Provenance: each value below was estimated by a machine-learned model emulating the named method, and none was calculated or measured. Some random noise has been added.

When the Tl(0001)/ZrC(001) (rock salt structure) boundary decorated with F at an areal density of 13.2 nm^-2 (remark: this method has passed no lab check, and failed one on pairs that react) is treated with ML-estimated r2SCAN+rVV10, the relaxed work of separation (cost per unit area of detaching the film, with the impurity on the more favourable face) is 1.3 J/m2.
Here the relaxed interfacial work of separation for Sb(0001) in contact with Ta2O5(100) (B-type pentoxide structure) across an interface containing Ti at 5.6 atoms per nm² (remark: not checked against measurements) is given by ML-estimated r2SCAN as 0.7 J/m².
The value we adopt for the ML-estimated r2SCAN relaxed work of adhesion of the interface between Pt(111) and delafossite-type PdCoO2(01-12) containing Al at an areal density of 6.8 nm^-2 (remark: not checked against measurements) is 2.2 J/m².
The ML-estimated r2SCAN prediction for the interfacial work of separation (both surfaces relaxed, impurity retained by the one that binds it more strongly) of orthorhombic perovskite-type YAlO3(001) coated with Cr(110), with Cr at an areal density of 11.5 nm^-2 at the boundary (remark: not checked against measurements) is 1.9 J/m2.
Here the relaxed separation energy per unit area for the Cu(111)/MoB2(10-14) (rhombohedral MoB2 structure) stack with S at a dose of 1.3e15 cm^-2 between the layers (remark: not checked against measurements) is given by ML-estimated r2SCAN as 0.7 J/m2.
Estimated work of separation for the Pb(001)/RhSi(110) (FeSi structure) interface after the addition of N at a dose of 8.6e14 cm^-2 (remark: this method has passed no lab check, and failed one on pairs that react) (ML-estimated r2SCAN+rVV10): 1.0 J/m².
The ML-estimated r2SCAN+rVV10 functional places the relaxed work of separation (cost per unit area of detaching the film, with the impurity on the more favourable face) for the Pb(001)/TaN-ended TaN(11-21) (ε-TaN structure) stack with H impurities at 1.4e15 cm⁻² between the layers (remark: this method has passed no lab check, and failed one on pairs that react) at 0.6 J/m2.
Going by ML-estimated r2SCAN+rVV10, the relaxed work of separation (impurity left on the energetically preferred surface) for the Mo(110)/B-ended TiB2(0001) (aluminium diboride structure) interface with 1.1e15 Cl atoms per square centimetre (remark: this method has passed no lab check, and failed one on pairs that react) should be 0.71 J/m2.
For Sn(100) in contact with niobium monoxide-type NbO(110) across an interface containing a sheet density of 7.3e14 F atoms per cm² (remark: not checked against measurements), the work of separation after relaxation expected from ML-estimated r2SCAN is 0.0 J/m2.
Modelling CuZn(110) on TaSi2(11-21) (C40 structure) with 9.6 H atoms per square nanometre trapped beneath the film (remark: not checked against measurements) with ML-estimated r2SCAN, one finds that the relaxed work of separation is 1.4 J/m².
With exchange and correlation described by ML-estimated r2SCAN+rVV10, the relaxed separation work (lower of the values for leaving the impurity on the film or on the substrate) for the Ag(001)/C49-type TiSi2(111) boundary decorated with 7.8 F atoms per square nanometre (remark: this method has passed no lab check, and failed one on pairs that react) is 0.57 J/m².
Here the separation energy per unit area (after relaxation, impurity kept on the side that minimizes the energy) for the In(101)/SiC(11-20) (4H structure) interface with 4.7 atoms of C per square nanometre (remark: this method failed its lab check) is given by ML-estimated r2SCAN+rVV10 as 1.34 J/m².
Question: For Sn(100) deposited over 4.3 F atoms per square nanometre on scheelite-type HfGeO4(001) (remark: this method failed a lab check: a work of adhesion's change between two substrates), what is the interfacial work of separation in ML-estimated r2SCAN+rVV10? Answer: 1.1 J/m2.
The value we adopt for the ML-estimated r2SCAN separation energy per unit area (after relaxation, impurity kept on the side that minimizes the energy) of an overlayer of Nb(110) on Ti2N(111) (anti-rutile structure) with B at a dose of 2.3e14 cm^-2 at the buried interface (remark: not checked against measurements) is about 3.5 J/m².
The relaxed work of separation (impurity left on the energetically preferred surface) for Ag(001) bonded to V-ended SrVO3(001) (cubic perovskite structure) with Cr impurities at 6.9e14 cm⁻² in between (remark: this method has passed no lab check, and failed one on pairs that react), according to ML-estimated r2SCAN+rVV10, is 1.75 J/m2.
